| compound | functional | remark | result |
|---|---|---|---|
| Al₂O₃/AlGaAs₂ heterojunction | ML-r2SCAN with hybrid band edges | a learned potential made the glass; this method failed a lab check | conduction-band offset ΔEc (barrier for electrons) 1.37 eV |
| interface of SrSn₀.₇₅Ti₀.₂₅O₃ with Ca₀.₅Pb₀.₅Zr₀.₅Hf₀.₅O₃, (001) orientation, at the in-plane lattice constant of PbTiO₃ | an ML model of a dielectric-dependent hybrid + SOC | this method failed a lab check | electron barrier from SrSn₀.₇₅Ti₀.₂₅O₃ into Ca₀.₅Pb₀.₅Zr₀.₅Hf₀.₅O₃ 0.63 eV |
| TiAl2 on AlSb(110) | ML-r²SCAN | - | γ_int 1.23 J/m² |
| monolayer PbI2 on Cr(110) | ML-r2SCAN+rVV10 | - | ideal work of separation (unrelaxed) 2.32 J/m² |
| film of cubic CoO(100) on orthorhombic perovskite BaTiO₃(100) | ML-r2SCAN+rVV10 | this method failed a lab check | work of separation 2.14 J/m² |
| interface of GaP with HgZnS (Hg fraction 0.25), (110) orientation, at the in-plane lattice constant of In₀.₀₁₈Ga₀.₉₈₂As | ML-HSE06 + SOC | this method failed a lab check | hole barrier from GaP into Hg₀.₂₅Zn₀.₇₅S 0.80 eV |
| a-Ga-Sr-Ti-O-N (cation ratio Ga:Sr:Ti = 43:34:23, N/(N+O) = 0.08) | ML-r²SCAN | a learned potential made the glass | estimated bandgap with tail states 3.17 eV |
| amorphous niobium hafnium oxide (Hf/(Nb+Hf) = 0.18) | ML-r2SCAN+rVV10 | a learned potential made the glass | E_form -2.99 eV atom⁻¹ |